The following values are all machine-learning estimates of the named functional's results, rather than calculations or measurements. Some random noise has been added.

The estimated HSE06 result for the pair binding energy of the nearest-neighbour pair of the zinc-on-W substitution and sodium at a site normally held by W in WSe<sub>2</sub> monolayer (remark: all defects neutral) is about 0.5 eV.
This section concerns Au(001) on ReB<sub>2</sub>(10-10) (rhenium diboride structure) with nitrogen at an areal density of 9.3 nm^-2 trapped beneath the film (remark: this method has passed no lab check, and failed one on pairs that react), whose film-substrate work of separation (including relaxation, with the impurity remaining on the surface where it is more stable) in estimated r2SCAN+rVV10 is about 1.1 J/m².
Within estimated r2SCAN, the segregation energy (dopant energy at the best interface site minus that inside the semiconductor) for scandium at an interstitial site where GdSi<sub>2</sub> meets Ge(111) (remark: an idealized interface) comes to about -1.9 eV.
Applied to an interstitial sodium atom placed at the RhSn<sub>2</sub> (relaxed from COD 1523795)-on-Si(001) interface (remark: an idealized interface), estimated r2SCAN gives the minimum segregation energy (interface minus semiconductor interior, at the most favourable site) as -1.9 eV.
At the estimated r2SCAN level, the dopant segregation energy (best interface site relative to the semiconductor interior, negative if the interface is preferred) for the Sc_i defect placed at the Co (hcp)-on-Si(001) interface (remark: an idealized interface) is -2.97 eV.
In the case of a vacancy of N next to interstitial Mo in h-BN (P63/mmc), the binding energy (positive if they attract) (between neutral defects) from estimated HSE06 is 3.5 eV.
Our estimated HSE06 estimate of the complex binding energy (positive = bound) for neutral pair from neutral constituents for the complex formed by a zinc atom occupying a beryllium lattice site and a palladium atom occupying a beryllium lattice site in wurtzite beryllium oxide (No. 186) is about 1.65 eV.
If you need the segregation energy for a single zinc interstitial at the interface of V<sub>3</sub>Pd (relaxed from COD 1523039) on Si(110) (remark: an idealized interface), estimated r2SCAN gives -2.2 eV.
Estimated r2SCAN predicts the segregation energy per dopant atom for substitutional phosphorus on the Si site at the junction of CaAl<sub>2</sub> (relaxed from COD 1010450) and Si(001) (remark: an idealized interface) to be about -1.6 eV.
We consider a substitutional Hf atom neighboring Pd at an interstitial site in diamond-cubic germanium (Fd3̄m, No. 227), for which the estimated HSE06 pair binding energy (neutral defects, positive = bound) is 0.9 eV.
What does estimated r2SCAN give for the relaxed separation energy per unit area of the Sr(001)/Zr-terminated ZrB<sub>2</sub>(0001) (aluminium diboride structure) junction incorporating chlorine at a coverage of 1.50 ML (remark: not checked against measurements)? 0.48 J/m².
The predicted segregation energy (negative when the best interface site is more stable than a site inside the semiconductor) for the a-Al<sub>0.9</sub>Mg<sub>0.1</sub>O<sub>1.45</sub>/SiGe(001) interface with indium substituting for Si (remark: an idealized interface; a learned potential made the glass), using estimated r2SCAN, is -0.34 eV.
For the defect in diamond-cubic Ge made by adding zirconium at an interstitial site to the Zn3V cluster, estimated HSE06 gives the interstitial trapping energy (energy before capture minus energy after, neutral charge states throughout) as about 2.35 eV.
The value we adopt for the estimated HSE06 binding energy for neutral pair from neutral constituents (isolated defects minus complex) of a pair made of carbon in an interstitial position and a bismuth dopant on an oxygen site in fluorite CeO2 is about -0.4 eV.
In the estimated r2SCAN+rVV10 description of a film of In(101) on TiN(110) (rock salt structure) with 5.9 carbon atoms per square nanometre at the interface (remark: this method has passed no lab check, and failed one on pairs that react), the relaxed work of separation is about 1.4 J/m².
Estimated r2SCAN+rVV10 relaxed work of separation (cost per unit area of detaching the film, with the impurity on the more favourable face) for Pd(111) bonded to ZrO<sub>2</sub>(-111) (baddeleyite structure) with a sheet density of 2.3e14 sulfur atoms per cm² in between (remark: this method failed a lab check: a work of adhesion's change between two substrates): 1.0 J/m².
For Y on B's site next to interstitial Ti in BN (F-43m), estimated HSE06 gives the complex binding energy for neutral pair from neutral constituents (energy released on pairing) as about 1.80 eV.
Going by estimated HSE06, the pairing energy (positive means attraction) for neutral defects for Cu on Ge's site next to interstitial Al in diamond-cubic Ge (Fd-3m) should be 2.10 eV.
